Li4Sc3Zr7Ir8Cu3Sn6Mg4 [Pm]; ML-r²SCAN; ε<sub>∞</sub> (r2SCAN) 17.7
Al<sub>2</sub>Ge<sub>4</sub>La<sub>3</sub>Ti<sub>6</sub>Zn<sub>3</sub> (112) surface [Pm]; ML-RPBE; RPBE E<sub>ad</sub>(OH) -2.07 eV
Ca<sub>2</sub>Ce<sub>2</sub>NiO<sub>8</sub>Zn [Cm]; ML-r2SCAN+U; electron effective mass 24.1 m0
F-43m ZnSe(110) on R-3m LiRhO2(0001); ML-r2SCAN+rVV10 (remark: this method failed a lab check); separation work 0.38 J/m^2
BiScSe<sub>3</sub> [R3m], H at an interstitial site (H<sub>i</sub>); an ML model of the study of a defect (r2SCAN+rVV10, against HSE06's band edges) (remark: further charges may be stable); defect formation energy at mid-gap under the most favorable growth conditions 1.52 eV
Cu<sub>2</sub>Ge<sub>4</sub>YZr [P4mm]; ML-r²SCAN; E<sub>f</sub> -0.53 eV atom⁻¹
ErPt<sub>3</sub>/Ge(100) Schottky contact; ML-r2SCAN with HSE06 band edges (remark: this method failed a lab check; 4f levels left out); n-type Schottky barrier 0.59 eV
a-SiYO<sub>x</sub>N<sub>y</sub> (Si:Y = 69:31, O:N = 62:38); ML-HSE (remark: a learned potential made the glass); predicted bandgap with tail states 4.46 eV
amorphous Ge24Ga10S51Se15; ML-r2SCAN+D3 (remark: a learned potential made the glass); E<sub>form</sub> -0.34 eV atom⁻¹
VB on CdS(10-10); ML-r²SCAN; interfacial energy σ 1.78 J/m^2
a-Zr<sub>0.4</sub>Si<sub>0.24</sub>Nb<sub>0.2</sub>Mg<sub>0.16</sub>O<sub>1.94</sub>; ML-r2SCAN+rVV10 (remark: a learned potential made the glass); density ρ 4.28 g cm⁻³
Si0.4375Ge0.5625/Si0.34375Ge0.65625 on Si(001); ML-HSE06 + spin-orbit coupling (remark: this method failed a lab check); valence band offset (Si<sub>0.4375</sub>Ge<sub>0.5625</sub> relative to Si<sub>0.34375</sub>Ge<sub>0.65625</sub>) -0.10 eV
Co<sub>4</sub>NbNi<sub>2</sub>Tb<sub>6</sub>Zr [Cmc2<sub>1</sub>]; ML-r²SCAN; free-carrier plasma frequency 1.84 eV
CaSnO<sub>3</sub>/LaScO<sub>3</sub> interface, pseudomorphic on KTaO<sub>3</sub>(001); an ML model of a dielectric-dependent hybrid + spin-orbit coupling (remark: this method failed a lab check); valence band offset (CaSnO<sub>3</sub> relative to LaScO<sub>3</sub>) -0.87 eV
Sc2Ni2Sn [P4/mbm], (100) surface; ML-r²SCAN; work function φ 3.32 eV
CaSnSb2 [I-42d]; ML-HSE06+D3; predicted bandgap energy 0.88 eV
GaNSr<sub>2</sub> (001) surface [Cmcm]; ML-r²SCAN; work function φ 2.64 eV
Au<sub>6</sub>O<sub>8</sub>Sc (110) surface [Fm-3m]; ML-r²SCAN; DFT-r2SCAN OH adsorption energy 0.79 eV
Y (yttrium) [P6<sub>3</sub>/mmc], isolated Cu solute atom; ML-r²SCAN; solution enthalpy referenced to the pure solute element 0.48 eV
β-Al0.75Ga1.25O3/β-In0.25Ga1.75O3 on β-Al1.25In0.5Ga0.25O3(001); an ML model of a dielectric-dependent hybrid + spin-orbit coupling (remark: this method failed a lab check); conduction band offset (β-In<sub>0.25</sub>Ga<sub>1.75</sub>O<sub>3</sub> relative to β-Al<sub>0.75</sub>Ga<sub>1.25</sub>O<sub>3</sub>) -0.76 eV
a-Ga<sub>7</sub>Sb<sub>14</sub>Si<sub>19</sub>Te<sub>60</sub>; an ML model of a learned potential; density ρ 4.87 g cm⁻³
As<sub>2</sub>CdFr<sub>4</sub> [R-3m], at a temperature of 300 K; ML-r2SCAN+rVV10; κ<sub>L</sub> (isotopically pure) 0.54 W m-1 K-1
amorphous Mg55Si28Al11Sr6 oxide; an ML model of a learned potential; density ρ 2.93 g cm⁻³
Sn (tin) [I4<sub>1</sub>/amd], isolated Ta solute atom; ML-r²SCAN; solution enthalpy referenced to the pure solute element 2.21 eV